Estimated by a model fitted to DFT

Ag3Sn(100) (Pmmn)/NdCd(110) (Pm-3m) interface by ML-estimated r2SCAN+rVV10 → work of separation 1.92 J/m²
LaSF(101) (P4/nmm)/Ba2ZrO4(110) (I4/mmm) interface by ML-estimated r2SCAN+rVV10 → work of separation 1.13 J/m²
Bi(0001) (R-3m)/Ba2BiSbO6(0001) (R-3) interface by ML-estimated r2SCAN+rVV10 (remark: this method failed a lab check: work of separation) → work of separation 0.39 J/m²
Ta(110) on Al2SiO5(101) by ML-estimated r2SCAN+rVV10 (remark: this method failed a lab check: a work of adhesion's change between two substrates) → work of separation 1.57 J/m²